Estimated by a model fitted to DFT

ML-estimated HSE06 predicts that the In-on-Si substitution in the first coordination shell of C occupying one Si site in SiGe, ordered as zinc blende (the real alloy is random) has a pair binding energy for a Fermi level at mid-gap of 0.22 eV.

estimated HSE06 predicts that the Al_C-Al_Si pair in 4H-SiC (P63mc) has a binding energy when E_F lies at the conduction band's bottom of -0.89 eV.